* NaTa0.25Sb0.75O3/BiGaO3 on LSAT(001): an ML model of a dielectric-dependent hybrid + spin-orbit coupling (remark: this method failed a lab check) conduction band offset (BiGaO3 relative to NaTa0.25Sb0.75O3) 0.42 eV
* β-Ga1.25Al0.75O3/β-In0.5Al1.5O3 interface grown on β-Al0.25In0.25Ga1.5O3(010): an ML model of a dielectric-dependent hybrid + spin-orbit coupling (remark: this method failed a lab check) conduction band offset (β-Al1.5In0.5O3 relative to β-Al0.75Ga1.25O3) 0.08 eV
* amorphous As24Sb23Si13Se40: an ML model of a learned potential mass density 4.45 g/cm^3
* La1 O12 Sc7 in P2/c, no. 13: ML-r2SCAN and HSE06 low-frequency dielectric constant 22.4
* ordered CuBSe0.5S1.5 in C2, no. 5, Se on the Cu site (Se_Cu): ML-DD-RSH-CAM (remark: further charges may be stable) (0/+) CTL above the VBM 0.98 eV
* Au2 O3 Zn2 in C2/c, no. 15: ML-r2SCAN, quasi-harmonic to first order mean linear thermal expansion coefficient at 300 K from r2SCAN 5.6 ppm/°C
* Co61Fe28P11 metallic glass: ML-r2SCAN (remark: a learned potential made the glass) energy of formation -0.04 eV atom⁻¹
* amorphous SiO2/HfO2 with a mixed-oxide dipole layer (50% Sn, 50% Te): ML-r2SCAN (remark: a learned potential made the glass; this method failed a lab check; the HfO2 is largely crystalline) threshold voltage shift -0.415 V
* LiZnP(110) [F-43m] on BiOCl(001) [P4/nmm]: ML-r2SCAN+rVV10 (remark: this method failed a lab check) work per unit area to separate the interface into two free surfaces 0.32 J/m2
* TaV2 on CdSe(0001): ML-r2SCAN with HSE06 band edges (remark: this method failed a lab check) Schottky barrier height for electrons -0.44 eV
* O8 Sn1 Ti3 in P1, no. 1: ML-r2SCAN+U (remark: without LO-TO splitting) highest-frequency Γ mode without LO–TO splitting 822 cm-1
* Ba1 Mg5 O6 in C2/m, no. 12: ML-r2SCAN formation energy -2.70 eV atom⁻¹